formula, theory, remark, separation work [J m-2]
I41/amd YSi2(001) on P63/mmc Cd(10-11), ML-r2SCAN+rVV10, this method failed a lab check, 1.34
Fm-3m TiN(100) grown on P4/ncc Sr3SiO5(110), ML-r2SCAN+rVV10, this method failed a lab check, 0.96
"P4/nmm LaSF(001) grown on R-3m CuCrO2(1-102), lattice match 2", ML-r2SCAN+rVV10, this method failed a lab check, 0.90
P-4m2 AlGaAs2(100) [zincblende (110)] grown on I4/mmm Dy2O2Te(101), ML-r2SCAN+rVV10, this method failed a lab check, 0.67
Pnma CuSbS2(001) grown on Pm-3m PrMg(100), ML-r2SCAN+rVV10, this method failed a lab check, 3.45
Fm-3m Pt(111) on Pm-3m BaZrO3(110), ML-r2SCAN+rVV10, this method failed a lab check, 1.53
R-3m KErTe2(10-14) on P-4m2 AlGaAs2(100) [zincblende (110)], ML-r2SCAN+rVV10, this method failed a lab check, 0.49
P4/mmm NbRu(101) grown on Pm-3m SrMg(110), ML-r2SCAN+rVV10, this method failed a lab check, 2.29
I4/mmm Ba2PbO4(112) grown on P2/c GdTaO4(001), ML-r2SCAN+rVV10, this method failed a lab check, 1.50
Pmn21 Cu2MgSiSe4(010) grown on Fm-3m GeTe(100), ML-r2SCAN+rVV10, this method failed a lab check, 0.40
"I-4 ZnGa2Se4(001) grown on F-43m CdS(100), lattice match 2", ML-r2SCAN+rVV10, this method failed a lab check, 1.40
Fm-3m GeTe(100) grown on R3m Sb2TeSe2(0001), ML-r2SCAN+rVV10, this method failed a lab check, 0.37
I41/amd ZrSiO4(100) on F-43m TiNiSn(110), ML-r2SCAN+rVV10, this method failed a lab check, 1.95
P2/c ZnWO4(110) grown on Fm-3m Rb2PtCl6(110), ML-r2SCAN+rVV10, this method failed a lab check, 0.30
Pnma MoO3(100) grown on Cmc21 Al4CO4(110), ML-r2SCAN+rVV10, this method failed a lab check, 0.69
P6/mmm TaB2(10-12) grown on Pnma Ca2SiO4(100), ML-r2SCAN+rVV10, this method failed a lab check, 1.49
Pnma LaGaO3(110) grown on Pm-3m NdHg(110), ML-r2SCAN+rVV10, this method failed a lab check, 2.24
P63/mmc Co(0001) grown on P4mm BaTiO3(100), ML-r2SCAN+rVV10, this method failed a lab check, 1.72
Pm-3m LiTl(100) grown on Fm-3m TaN(100), ML-r2SCAN+rVV10, this method failed a lab check, 1.27
P-4m2 InGaAs2(100) [zincblende (110)] grown on R-3 Ba2BiSbO6(11-20), ML-r2SCAN+rVV10, this method failed a lab check, 0.99
P63/mmc AuSn(10-10) grown on Fm-3m MgS(100), ML-r2SCAN+rVV10, this method failed a lab check, 0.39
P63/mmc V2AlC(0001) grown on P42/m La2Pd2O5(110), ML-r2SCAN+rVV10, this method failed a lab check, 3.58
P-1 Bi4O7(010) grown on Pm-3m SrTiO3(110), ML-r2SCAN+rVV10, this method failed a lab check, 0.65
I4/mmm ZrH2(101) on R-3m Sb2Te3(0001), ML-r2SCAN+rVV10, this method failed a lab check, 0.77
Pm-3m YAg(100) grown on C2/m Al2O3(100), ML-r2SCAN+rVV10, this method failed a lab check, 0.98
Pm-3m BaMoO3(111) on Fd-3m MgAl2O4(100), ML-r2SCAN+rVV10, this method failed a lab check, 3.06
"Pcca BiGaO3(010) grown on P3221 SiO2(10-10), lattice match 2", ML-r2SCAN+rVV10, this method failed a lab check, 1.98
Pm-3m ZrRu(100) grown on Fm-3m ScAs(100), ML-r2SCAN+rVV10, this method failed a lab check, 3.08
Pnma Sn2S3(001) grown on P63/mmc WB2(10-12), ML-r2SCAN+rVV10, this method failed a lab check, 1.37
P42/nmc Nb4O5(100) grown on Fm-3m VN(100), ML-r2SCAN+rVV10, this method failed a lab check, 3.18
P63/mmc La(0001) grown on R-3m RbLuSe2(0001), ML-r2SCAN+rVV10, this method failed a lab check, 0.19
"Pm-3m PrMg(100) grown on P42/nmc ZrO2(100), lattice match 2", ML-r2SCAN+rVV10, this method failed a lab check, 1.72